Please note that all values here are machine-learned estimates of the indicated method's results, not actual calculations or measurements. Some random noise has been added.

In the case of the nearest-neighbour pair of Ta substituting for Y and the Zn_i defect in bixbyite Y2O3 (remark: all defects neutral), the defect-defect binding energy from surrogate HSE06 is 0.7 eV.
Using surrogate r2SCAN+rVV10, we find that the relaxed work of separation for TiN(001) in contact with Mo2C(111) (ζ-Fe2N structure) across an interface containing 1.1e15 atoms/cm² of C (remark: this method has passed no lab check, and failed one on pairs that react) is 1.6 J/m².
For a system consisting of an overlayer of Pb(001) on TiO2-ended SrTiO3(001) (cubic perovskite structure) with Ti at 11.5 atoms per nm² at the buried interface (remark: this method failed a lab check: a work of adhesion's change between two substrates), the surrogate r2SCAN+rVV10 work of separation (relaxed separated slabs minus the joined interface, per unit area, with the impurity on its preferred side) is 2.6 J/m2.
Surrogate HSE06 association energy (energy released on pairing, with all species neutral) for a single Fe interstitial paired with one Fe atom in place of a host Ge atom at nearest-neighbour distance in germanium: 2.10 eV.
Modelling In(101)/Mo2C(111) (ζ-Fe2N structure) with Mn at a coverage of 0.60 ML between film and substrate (remark: this method has passed no lab check, and failed one on pairs that react) with surrogate r2SCAN+rVV10, one finds that the work of separation (relaxed, with the impurity staying on whichever surface gives the lower energy) is 3.2 J/m².
Estimated neutral binding energy (referenced to the two isolated neutral defects, positive if pairing is favoured) for the Pt interstitial in the first coordination shell of Te substituting for O in TiO2 (I41/amd) (surrogate HSE06): 0.8 eV.
The segregation energy (energy change on moving the dopant from inside the semiconductor to its most stable interface site) that surrogate r2SCAN assigns to the S_Si substitutional defect at the boundary between Si(111) and a film of Mo3Si (A15) (remark: an idealized interface) is -3.53 eV.
